Machine-learning estimates, not calculations

crystal	space group	case	theory	remark	result
2H-AlN	-	germanium at an aluminum site next to a silicon atom occupying a nitrogen site	ML-predicted HSE06	-	pair binding energy (Ge_Al(+1) + Si_N(+3) → Ge_Al–Si_N(+4)) -0.57 eV
rutile SnO2	-	In-on-Sn substitution as a nearest neighbour of the Ca_Sn substitutional defect	estimated HSE06	-	binding energy (positive if they attract) (Fermi level at the valence band's top) 0.66 eV
alpha-GaN	-	substitutional P on the N site with a single Ag atom replacing Ga as its nearest neighbour	ML-HSE06	shallow levels aren't counted	transition level below conduction band (+3/+2) 2.77 eV
Ga2O3	C2/m	vacancy-mediated nitrogen diffusion, β-phase, on O's site, paired with a vacancy of O, charge +3	surrogate r2SCAN	-	rate-limiting migration barrier 1.78 eV